# Values estimated by a neural network for materials that may not exist

[ML-DFT (r2SCAN)] Ga2Fe7RePt14 (space group R-3m): formation energy per atom = -0.31 eV per atom
[ML-r2SCAN+rVV10] orthorhombic rubidium rhenium oxide (RbReO4) (space group Pbcn), (010) surface plane: E_vac − E_VBM = 7.78 eV
[ML-HSE06 with spin–orbit coupling] ZnO/InxAl1−xN (x = 0.25) grown on ZnO(0001) (remark: this method failed a lab check): barrier height for electrons going from the first layer to the second layer = 0.49 eV
[ML-r2SCAN+rVV10] CuAu(101) on Al-terminated V2AlC(0001) (remark: this method failed a lab check): W_sep = 3.10 J/m2
[ML-r2SCAN+U+rVV10] CsFrCoBr4 (space group P-3c1): estimated bandgap = 3.05 eV
[ML-DFT (r2SCAN)] PdH/ZnO(0001): interfacial energy γ = 0.43 J/m2
[ML-r2SCAN+rVV10] β-TeO3(0001)/tetragonal ZrSiSe(001) interface (remark: this method failed a lab check): W_sep = 1.71 J/m2
[ML-DFT (r2SCAN)] tetragonal ZnTeO3 (space group I-42m), at a temperature of 300 K: lattice thermal conductivity κl in the absence of isotopic disorder = 1.57 W/m-K